Machine-learning estimates, not calculations

diamond (carbon), pair made of substitutional aluminum and an interstitial sodium atom by ML-HSE06 => pair binding energy (energy released on pairing) for EF = Ev + Eg/2 1.3 eV
beta-gallium sesquioxide in No. 12, pair made of substitutional arsenic on the oxygen site and substitutional arsenic on the oxygen site by ML-predicted HSE06 => pair binding energy (energy released on pairing) for As_O^{+3} + As_O^{+3} ⇌ (As_O-As_O)^{+6} -1.01 eV
Si (elemental silicon), pair made of substitutional beryllium and an interstitial manganese atom by ML-HSE06 => pair binding energy (energy released on pairing) for neutral pair from neutral constituents 3.47 eV
tetragonal strontium titanium trioxide in No. 140, pair made of substitutional silver on the titanium site and substitutional manganese on the titanium site by ML-predicted HSE06 => pair binding energy (energy released on pairing) for Ag_Ti^{-3} + Mn_Ti^{-2} ⇌ (Ag_Ti-Mn_Ti)^{-5} -0.42 eV